A fitted model's guesses for possibly hypothetical materials:

At the ML-r²SCAN+rVV10 level, Ir (111) on top of N-terminated MoN (11−20) (remark: this method failed a lab check) shows an ideal work of separation of 2.40 J/m2.
According to ML-r²SCAN+rVV10, TiN (001) on top of Hf-terminated SrHfO3 (010) (remark: this method failed a lab check) has an ideal work of separation of 2.20 J/m2.
At the ML-r²SCAN+rVV10 level, Ag (111) on top of RuO2 (100) (remark: this method failed a lab check) shows an ideal work of separation of 1.25 J/m2.
According to ML-r²SCAN+rVV10, Mg (0001) on top of LiCl (001) (remark: this method failed a lab check) has an ideal work of separation of 0.19 J/m2.
At the ML-r²SCAN+rVV10 level, Ce (111) on top of KBr (001) (remark: this method failed a lab check) shows an ideal work of separation of 0.39 J/m2.
At the ML-r²SCAN+rVV10 level, Mo (110) on top of NaCl (001) (remark: this method failed a lab check) shows an ideal work of separation of 0.45 J/m2.
At the ML-r²SCAN+rVV10 level, Pt (111) on top of HfC (110) (remark: this method failed a lab check) shows an ideal work of separation of 4.97 J/m2.
At the ML-r²SCAN+rVV10 level, Re (0001) on top of C54-structured TiSi2 (010) (remark: this method failed a lab check) shows an ideal work of separation of 4.31 J/m2.
At the ML-r²SCAN+rVV10 level, Cr (110) on top of Ti5Si3 (10−10) (remark: this method failed a lab check) shows an ideal work of separation of 4.10 J/m2.
According to ML-r²SCAN+rVV10, Ru (0001) on top of Ta2C (0001) (remark: this method failed a lab check) has an ideal work of separation of 6.15 J/m2.
According to ML-r²SCAN+rVV10, K (110) on top of V-terminated VB2 (0001) (remark: this method failed a lab check) has an ideal work of separation of 1.17 J/m2.
According to ML-r²SCAN+rVV10, Bi (0001) on top of TiO2-terminated SrTiO3 (001) (remark: this method failed a lab check) has an ideal work of separation of 0.43 J/m2.
According to ML-r²SCAN+rVV10, Cu (111) on top of CuAlO2 (01−12) (remark: this method failed a lab check) has an ideal work of separation of 1.15 J/m2.
According to ML-r²SCAN+rVV10, W(110) on PdSi(111) (MnP structure) (remark: this method failed a lab check) has an ideal work of separation of 4.11 J/m2.
At the ML-r²SCAN+rVV10 level, Sn(100) on MgWO4(−111) (wolframite structure) (remark: this method failed a lab check) shows an ideal work of separation of 0.37 J/m2.
At the ML-r²SCAN+rVV10 level, Sr(111) on LaAlO3(11−20) (rhombohedral perovskite structure) (remark: this method failed a lab check) shows an ideal work of separation of 1.03 J/m2.
At the ML-r²SCAN+rVV10 level, Cd(0001) on Pd-ended PdCoO2(0001) (delafossite structure) (remark: this method failed a lab check) shows an ideal work of separation of 3.27 J/m2.
At the ML-r²SCAN+rVV10 level, Sb(0001) on VC(110) (rock salt structure) (remark: this method failed a lab check) shows an ideal work of separation of 1.72 J/m2.
According to ML-r²SCAN+rVV10, Zn (0001) on top of Pt-terminated PtCoO2 (0001) (remark: this method failed a lab check) has an ideal work of separation of 4.14 J/m2.
At the ML-r²SCAN+rVV10 level, Pt (111) on top of Li-terminated LiAlO2 (101) (remark: this method failed a lab check) shows an ideal work of separation of 0.82 J/m2.
At the ML-r²SCAN+rVV10 level, Cr (110) on top of CaZrO3 (001) (remark: this method failed a lab check) shows an ideal work of separation of 2.06 J/m2.
According to ML-r²SCAN+rVV10, Tl(0001) on RuO2(100) (rutile structure) (remark: this method failed a lab check) has an ideal work of separation of 1.27 J/m2.
At the ML-r²SCAN+rVV10 level, Ag (111) on top of ZnAl2O4 (001) (remark: this method failed a lab check) shows an ideal work of separation of 0.71 J/m2.
According to ML-r²SCAN+rVV10, Cd (0001) on top of Li2O (111) (remark: this method failed a lab check) has an ideal work of separation of 0.45 J/m2.
At the ML-r²SCAN+rVV10 level, CoAl(110) on Ti-ended Ti2AlN(0001) (211 MAX structure) (remark: this method failed a lab check) shows an ideal work of separation of 4.96 J/m2.
According to ML-r²SCAN+rVV10, CuZn (110) on top of KCl (110) (remark: this method failed a lab check) has an ideal work of separation of 0.35 J/m2.
At the ML-r²SCAN+rVV10 level, Fe (110) on top of polar orthorhombic hafnia-structured HfO2 (110) (remark: this method failed a lab check) shows an ideal work of separation of 2.01 J/m2.
At the ML-r²SCAN+rVV10 level, Cr(110) on Pd2Si(11−21) (Fe2P structure) (remark: this method failed a lab check) shows an ideal work of separation of 3.70 J/m2.
At the ML-r²SCAN+rVV10 level, Ta (110) on top of TiO2-terminated BaTiO3 (001) (remark: this method failed a lab check) shows an ideal work of separation of 3.24 J/m2.
At the ML-r²SCAN+rVV10 level, Ce (001) on top of B-terminated VB2 (0001) (remark: this method failed a lab check) shows an ideal work of separation of 4.61 J/m2.
According to ML-r²SCAN+rVV10, Rh (111) on top of B-terminated ReB2 (0001) (remark: this method failed a lab check) has an ideal work of separation of 3.91 J/m2.
According to ML-r²SCAN+rVV10, Pt(111) on B-ended ZrB2(0001) (aluminium diboride structure) (remark: this method failed a lab check) has an ideal work of separation of 4.68 J/m2.